{"compound": "ZrTi7Fe8", "space_group": "F-43m", "method": "ML-r²SCAN", "shear modulus [GPa]": 82}
{"compound": "SrYIn2O4", "space_group": "R3m", "method": "ML-r2SCAN+U", "shear modulus [GPa]": 35.5}
{"compound": "Ga14AlCrO24", "space_group": "P1", "method": "ML-r²SCAN", "shear modulus [GPa]": 91}
{"compound": "UGaCu4Au", "space_group": "R-3m", "method": "ML-r²SCAN", "shear modulus [GPa]": 45.2}
{"compound": "Ca9(AsO4)4", "space_group": "R3c", "method": "ML-r2SCAN+rVV10", "shear modulus [GPa]": 39.9}
{"compound": "InHf6O4", "space_group": "Cmcm", "method": "ML-DFT-LDA", "shear modulus [GPa]": 93}
{"compound": "TaMoGaC", "space_group": "P-6m2", "method": "ML-r2SCAN+rVV10", "shear modulus [GPa]": 116}
{"compound": "Sc5HfAs6", "space_group": "C2/m", "method": "ML-r²SCAN", "shear modulus [GPa]": 67}
{"compound": "TbSnGe", "space_group": "P-3", "method": "ML-r²SCAN", "shear modulus [GPa]": 36.4}
{"compound": "TaWRh2", "space_group": "Pmma", "method": "ML-r²SCAN", "shear modulus [GPa]": 118}
{"compound": "CoRh4ZnGa2", "space_group": "P4/mmm", "method": "ML-r²SCAN", "shear modulus [GPa]": 95}
{"compound": "Ti8Se5", "space_group": "R-3m", "method": "ML-r²SCAN", "shear modulus [GPa]": 45.2}
{"compound": "Mg4Al6O12Se", "space_group": "I-43m", "method": "ML-r²SCAN", "shear modulus [GPa]": 44.6}
{"compound": "NaGd3Bi3", "space_group": "R3c", "method": "ML-GGA-PBEsol", "shear modulus [GPa]": 26.4}
{"compound": "Na2Li4Cd3Ni2OsN12", "space_group": "P6_3/mmc", "method": "ML-r²SCAN", "shear modulus [GPa]": 38.3}
{"compound": "CaU(AsO4)2", "space_group": "Pnma", "method": "ML-r2SCAN+U", "shear modulus [GPa]": 34.4}